At the ML-BEEF-vdW, on RPBE's structures level, the (110) surface of MnTa3N4 [Cmcm] shows a ΔE_ads of O* (DFT, BEEF-vdW) of -1.95 eV. At the ML-r²SCAN level, amorphous SiO2/HfO2 with an oxide layer of 75% Ba and 25% Sc (remark: a learned potential made the glass; this method failed a lab check; the HfO2 is largely crystalline) shows a shift in threshold voltage of -1.135 V. At the ML-r²SCAN level, Y6VAsO2 [I-4m2] shows a ΔEf of -1.52 eV/atom. At the ML-r²SCAN+U level, a single Si ↔ O site swap in tetragonal SiO2 [P4_2/mnm] (charge: 0) shows a close anti-site pair energy of 14.54 eV. At the ML-r²SCAN+U+rVV10 level, the triclinic NiGeO3 (011) surface [P-1] shows a valence band maximum below the vacuum level of 7.05 eV. According to ML-r²SCAN+rVV10 with HSE06 band edges, Cr_Se in orthorhombic ordered Cr2Se1.5S1.5 [Cmc2_1] (in the growth that favours it most) (remark: further charges may be stable) has a formation energy for EF in the middle of the band gap of 2.36 eV. According to ML-r²SCAN, cubic barium zinc scandium oxide Ba3Zn5Sc2O11 [F-43m] has a predicted band-gap energy of 3.01 eV. At the ML-r²SCAN level, triclinic bismuth aluminum oxide BiAlO3 [P1] shows a high-frequency dielectric constant of 4.82. At the ML-r²SCAN level, B and Ni on each other's sites in Y4NiB14 [P4/mnc] (charge: 0) shows a close anti-site pair energy of 2.73 eV. At the ML-r²SCAN level, the interface between MoRh and Al2O3 (remark: a learned potential made the glass; this method failed a lab check) shows a metal gate effective work function of 4.40 eV. According to ML-r²SCAN+rVV10, rhombohedral barium lanthanum indium sulfide Ba3LaInS6 [R-3c] (at 300 K) has a monoisotopic lattice thermal conductivity of 1.80 W/m-K. According to ML-r²SCAN, the interface between Ru3Ca and Al2O3 (remark: a learned potential made the glass; this method failed a lab check) has a metal gate effective work function of 3.36 eV. At the ML-r²SCAN+U level, trigonal RaV2(P2O7)2 [P3_121] shows a mh* of 10.9 m0. At the ML-r²SCAN level, V_C^{0} in rhombohedral CaNbGe2C4 [R-3m] (C-rich) shows an E_f of -0.59 eV. According to ML-GGA-PBEsol, monoclinic Bi6As5F [C2/m] has a bulk modulus B0 of 54 GPa. At the ML-HSE06 + spin-orbit coupling level, In0.6875Ga0.3125P/In0.625Al0.375As0.6875P0.3125 on InP(110) (remark: this method failed a lab check) shows a ΔEc (second layer relative to the first layer) of 0.23 eV.